Properties predicted by machine learning (not simulated directly)

ML-DFT (r2SCAN) gives a Pt/CdZnTe₂(001) stack an interface energy E_int of 0.35 J m⁻².